ML-DFT-HSE06 predicts that F$_{\mathrm{O}}$ in Yb$_{2}$Co$_{3}$O$_{8}$ (P2$_{1}$/c, monoclinic) (remark: further charges may be stable) has a charge-state transition level (0/+1) referenced to the VBM of 1.22 eV. ML-DFT-HSE06 predicts that In$_{\mathrm{Sn}}$ in zinc metastannate (ZnSnO$_{3}$) (R3c, rhombohedral) (remark: further charges may be stable) has a charge-state transition level (0/+1) referenced to the VBM of 0.22 eV. ML-DFT-HSE06 predicts that Te$_{\mathrm{Zn}}$ in BeZnTe$_{2}$ (I$\bar{4}$2d, tetragonal) (remark: further charges may be stable) has a charge-state transition level (0/+1) referenced to the VBM of 0.55 eV. ML-r2SCAN with HSE06 band edges predicts that Co$_{\mathrm{Zr}}$ in CaY$_{2}$ZrO$_{6}$ (R3, rhombohedral) (remark: further charges may be stable) has a charge-state transition level (0/+1) referenced to the VBM of 1.36 eV. ML-DD-RSH-CAM predicts that As on Al's site in In3AlAs4 (P-43m) (remark: further charges may be stable) has a charge-state transition level (0/+1) referenced to the VBM of 0.87 eV. ML-DFT-HSE06 gives H$_{\mathrm{i}}$ in In$_{2}$TeS$_{5}$ (I$\bar{4}$, tetragonal) (remark: further charges may be stable) a charge-state transition level (0/+1) referenced to the VBM of 1.53 eV. ML-DFT-HSE06 gives H$_{\mathrm{i}}$ in orthorhombic antiperovskite Sr$_{3}$SiO (remark: further charges may be stable) a charge-state transition level (0/+1) referenced to the VBM of 0.65 eV. ML-DFT-HSE06 predicts that Ba$_{\mathrm{F}}$ in CsTiF$_{5}$ (Pnma, orthorhombic) (remark: further charges may be stable) has a charge-state transition level (0/+1) referenced to the VBM of 5.46 eV. ML-DFT-HSE06 predicts that Y$_{\mathrm{i}}$ in YSi$_{3}$O$_{2}$ (P$\bar{3}$m1, trigonal) (remark: further charges may be stable) has a charge-state transition level (0/+1) referenced to the VBM of 1.33 eV. ML-DFT-HSE06 predicts that B$_{\mathrm{N}}$ in Ba$_{2}$BN$_{2}$F (Pnma, orthorhombic) (remark: further charges may be stable) has a charge-state transition level (0/+1) referenced to the VBM of 0.84 eV. ML-DFT-HSE06 predicts that Ba$_{\mathrm{Rb}}$ in Rb$_{2}$NbNiS$_{4}$ (Fddd, orthorhombic) (remark: further charges may be stable) has a charge-state transition level (0/+1) referenced to the VBM of 1.76 eV. ML-r2SCAN with HSE06 band edges gives As$_{\mathrm{Zn}}$ in zinc tin arsenide (ZnSnAs$_{2}$) (I$\bar{4}$2d, tetragonal) (remark: further charges may be stable) a charge-state transition level (0/+1) referenced to the VBM of 0.72 eV. ML-DFT-HSE06 gives La$_{\mathrm{Ca}}$ in Ca$_{2}$Bi$_{2}$Se$_{5}$ (P$\bar{3}$m1, trigonal) (remark: further charges may be stable) a charge-state transition level (0/+1) referenced to the VBM of 1.43 eV. ML-r2SCAN with HSE06 band edges predicts that Si on N's site in Sr2PO3N (Pnma) (remark: further charges may be stable) has a charge-state transition level (0/+1) referenced to the VBM of 2.47 eV. ML-DFT-HSE06 gives O vacancy in Ba4O(SO3)S2 (Pm) (remark: further charges may be stable) a charge-state transition level (0/+1) referenced to the VBM of 0.54 eV. ML-r2SCAN with HSE06 band edges gives Dy$_{\mathrm{Lu}}$ in lutetium oxide (Lu$_{2}$O$_{3}$) (P3, trigonal) (remark: further charges may be stable; 4f levels left out) a charge-state transition level (0/+1) referenced to the VBM of 0.48 eV. ML-DFT-HSE06 predicts that Ho$_{\mathrm{Sr}}$ in Sr$_{3}$Sn$_{2}$O$_{7}$ (R3, rhombohedral) (remark: further charges may be stable; 4f levels left out) has a charge-state transition level (0/+1) referenced to the VBM of 4.07 eV. ML-DFT-HSE06 predicts that a vanadium-for-Be substitution in Be$_{2}$TeO (I$\bar{4}$2d, tetragonal) (remark: further charges may be stable) has a charge-state transition level (0/+1) referenced to the VBM of 1.17 eV. ML-DFT-HSE06 gives V$_{\mathrm{O}}$ in europium phosphate (EuPO$_{4}$) (Cmcm, orthorhombic) (remark: further charges may be stable) a charge-state transition level (0/+1) referenced to the VBM of 1.72 eV. ML-DFT-HSE06 gives C$_{\mathrm{As}}$ in Cd$_{2}$Si$_{2}$SbAs$_{3}$ (P222$_{1}$, orthorhombic) (remark: further charges may be stable) a charge-state transition level (0/+1) referenced to the VBM of 0.01 eV. ML-DFT-HSE06 predicts that Zr on Sc's site in SrScAgSe3 (Cmcm) (remark: further charges may be stable) has a charge-state transition level (0/+1) referenced to the VBM of 1.33 eV. ML-r2SCAN with HSE06 band edges predicts that Si$_{\mathrm{B}}$ in YBO$_{2}$Se (Cmc2$_{1}$, orthorhombic) (remark: further charges may be stable) has a charge-state transition level (0/+1) referenced to the VBM of 1.47 eV. ML-r2SCAN with HSE06 band edges gives C$_{\mathrm{i}}$ in C$_{8}$H$_{12}$N$_{2}$O$_{5}$ (P$\bar{1}$, triclinic) (remark: further charges may be stable) a charge-state transition level (0/+1) referenced to the VBM of 1.91 eV.